# Estimates from a network trained on simulations for materials that may not exist (not calculations)

We ran ML-r2SCAN on ZnPdSc (space group Fmm2) and found that its E_f is -0.69 eV/atom.
When the Nb2RaC3 (001) surface (space group I4/mmm) is calculated with ML-r2SCAN, the work function φ is 1.83 eV.
We ran ML-r2SCAN on an AlTc electrode on Al2O3 (remark: a learned potential made the glass; this method failed a lab check) and found that its effective metal work function is 3.95 eV.
We ran ML-HSE06 with spin–orbit coupling on a GaAs/Ga0.5Al0.5As0.625P0.375 heterostructure, strained to GaAs (001) (remark: this method failed a lab check) and found that its CBO (Ga0.5Al0.5As0.625P0.375 relative to GaAs) is 0.17 eV.
When NbCaBa2O6 (space group C2/m) is calculated with ML-r2SCAN, the Drude plasma energy ħΩ_p is 1.23 eV.
We ran ML-r2SCAN on BeZr2CN (space group P6_3/mmc) and found that its bulk modulus is 225 GPa.
We ran an ML model of the study of a defect (r²SCAN, against HSE06's band edges) on a native O interstitial in ZrPCO5 (space group Amm2) (remark: further charges may be stable) and found that its defect formation energy at mid-gap under the most favorable growth conditions is 2.23 eV.
We ran ML-r²SCAN+rVV10 on LiBaPb11 (space group C2/m) and found that its Drude plasma energy ħΩ_p is 4.02 eV.
We ran ML-r²SCAN+rVV10 with HSE06 band edges on a VIr3(111) (Pm-3m)/Li3NbO4(100) (I-43m) stack (remark: this method failed a lab check) and found that its Schottky barrier Φn is 1.64 eV.
When non-crystalline Al24.3Li15.3Si5.4O55 is calculated with ML-r²SCAN+rVV10 (remark: a learned potential made the glass), the density (d) is 2.66 g/cm³.
We ran ML-r2SCAN on GeMoO2 (space group Cmce) and found that its electron-phonon resistivity at 300 K is 20.1 micro-ohm cm.
When non-crystalline SnGeTe (atomic ratio Sn:Ge:Te = 66:7:27) is calculated with ML-r²SCAN with HSE06's shift (remark: a learned potential made the glass; this method failed a lab check), the estimated Tauc gap is 0.27 eV.
When FeRb4Si2BP2O12 (space group C2/m) is calculated with ML-r2SCAN, the high-frequency dielectric constant ε∞ is 2.60.
We ran ML-r2SCAN on Si9Pb4C3O16F24 (space group Fm-3m) (300 K) and found that its monoisotopic lattice thermal conductivity is 0.87 W m⁻¹ K⁻¹.
When the (100) surface of ZnN2O2F4 (space group C2/m) is calculated with ML-r²SCAN+rVV10, the γ_surf is 0.30 J/m².
We ran ML-r2SCAN on Cu9Li4Hf11 (space group Cmmm) and found that its Drude plasma energy ħΩ_p is 2.48 eV.
When Cr11Na14O5F37 (space group P-1) is calculated with ML-r²SCAN+U+rVV10 and HSE06, the ε(0) is 6.53.
When C10H14DyN3Se10 (space group P-1) is calculated with ML-r²SCAN+rVV10, the E_f is -0.15 eV/atom.
We ran ML-r2SCAN on amorphous SiO2/HfO2 with an oxide layer of 75% Ga and 25% Sm (remark: a learned potential made the glass; this method failed a lab check; the HfO2 is largely crystalline) and found that its Vt shift is -0.084 V.
When K2CoF5 (space group Pmmm) is calculated with ML-HSE06, the estimated energy gap is 4.07 eV.
We ran ML-r²SCAN+rVV10 on Ni3Sn4(100) (C2/m)/CdSe(100) (F-43m) (remark: this method failed a lab check) and found that its work of separation is 1.61 J/m².
When a Ga substitutional on Mg in Mg3CaSiN4 (space group I4_1/a) is calculated with ML-HSE06 (remark: further charges may be stable), the charge-state transition level (0/+1) referenced to the VBM is 3.48 eV.
When ML ZrSe2 in contact with Cu(110) is calculated with ML-r²SCAN+rVV10 with HSE06 band edges (remark: this method failed a lab check), the Schottky barrier Φn is 0.24 eV.
When non-crystalline GeAsTeS (atomic ratio Ge:As:Te:S = 14:5:7:74) is calculated with an ML model of a learned potential, the mass per unit volume is 2.64 g/cm³.
When Al3K2 (space group P4_2mc) is calculated with ML-PBEsol, the E_f is 0.05 eV/atom.
We ran ML-r2SCAN on Ga2Al2GeS4 (space group P2_1/c) and found that its αV/3 at 300 K is 8.0 ×10⁻⁶ K⁻¹.
When K3TlF6 (space group Cmce) is calculated with ML-r²SCAN+rVV10, the hole effective mass mp* is 11.1 m0.
When a β-AlGaO3/β-Al1.5In0.25Ga0.25O3 heterostructure, strained to β-Al1.25Ga0.75O3 (001) is calculated with an ML model of a dielectric-dependent hybrid with spin–orbit coupling (remark: this method failed a lab check), the VBO (β-AlGaO3 relative to β-Al1.5In0.25Ga0.25O3) is 0.11 eV.
We ran ML-HSE06 on BaSrB4O8 (space group Imm2) and found that its high-frequency dielectric constant ε∞ is 2.74.
When TaB2(0001) (P6/mmm)/CaI2(0001) (P-3m1) is calculated with ML-r²SCAN+rVV10 (remark: this method failed a lab check), the work of separation is 0.34 J/m².
We ran ML-r²SCAN+rVV10 on bilayer TaFe2Te2 (remark: this method failed a lab check) and found that its work of separation is 0.370 J/m².
When an InxAl1−xAs (x = 0.75)/CdSe heterostructure, strained to GaSb (001) is calculated with ML-HSE06 with spin–orbit coupling (remark: this method failed a lab check), the VBO (In0.75Al0.25As relative to CdSe) is 0.75 eV.